Rough figures, taken from calculations and perturbed at random.

For reference, the approximate r²SCAN energy on the substitutional site in the interior of Ge relative to the main interface site for substitutional Te on Ge or Si sites at the Si₀.₅Ge₀.₅/Ge(001) interface (1.55 × 10¹⁴ atoms per square centimeter) (remark: the alloy is an ordered stand-in) is about 0.23 eV.
We consider the H–Ta complex (Hᵢ–Ta_Hf) in HfO₂ (No. 29), for which the approximate HSE06 E_c − ε(2+/0) is 2.42 eV.
Applied to indium sitting on aluminum or gallium sites where the Al₀.₅Ga₀.₅As layer meets the underlying GaAs(001) (1.56 × 10¹⁴ atoms per square centimeter), approximate HSE06 gives the E_rel (Ga site, GaAs interior, main interface site = 0) as 0.07 eV.
Density functional theory with approximate r2SCAN+rVV10 with HSE06 band edges puts the Schottky barrier height for holes for a film of 1T-PtTe₂ (0001) on rhombohedral AlF₃ (01-12) (remark: this method failed a lab check: a barrier's change between two metals on one substrate) at 9.08 eV.
For the vacancy–La complex (V_Sr–La_Sr) in tetragonal SrTiO₃ (remark: sensitive to the host's soft mode; the perfect host can distort, which the reference lacks; La_Sr–v_Sr(+1) has rearranged away from the named sites; the host may rearrange around La_Sr–v_Sr(+1)), the ε(+/−) − E_v at the approximate r²SCAN level of theory is -0.02 eV.
Entry for Al-doped a-Ti₀.₅₀Si₀.₅₀/Si contact sample 23 (dopant on Si site 1, layer 1, coordination: 1 Ti + 4 Si): approximate HSE06 (VASP, unrelaxed) ΔSBH for electrons = 0.33 eV.
Approximate HSE06 puts the highest transition state energy for dopant hopping for vacancy-assisted diffusion of substitutional Na on Zn sites in ZnO (No. 186, wurtzite, 3- charge state) (remark: The guest and the vacancy have formal charges of one sign, so they may repel, and be kept together only by the definition) at about 0.4 eV.
Method: approximate r²SCAN; property: acceptor ionization energy (0/−); structure: Li on Ga's site next to Sn on Ga's site in beta-Ga2O3 (C2/m); value: about 0.49 eV.
This section concerns Zn in place of Al, Ga or In at the interface of In0.5Al0.5As on In0.5Ga0.5As(001) (0.72×10¹⁴ per cm²), whose interfacial segregation energy relative to bulk In₀.₅Al₀.₅As in approximate r²SCAN is about -0.14 eV.
Density functional theory with approximate HSE06 puts the E_c − ε(7+/5+) for the Ti–C complex (Ti_Al–C_O) in α-Al₂O₃ (No. 167) (remark: C_O–Ti_Al(+7) may not be converged; C_O–Ti_Al(+5) may not be converged; the host may rearrange around C_O–Ti_Al(+7)) at about 7.45 eV.
If you need the acceptor ionization energy (0/−) for the Li–Hf complex (Li_Ga–Hf_Ga) in monoclinic Ga₂O₃, approximate r²SCAN gives 0.71 eV.
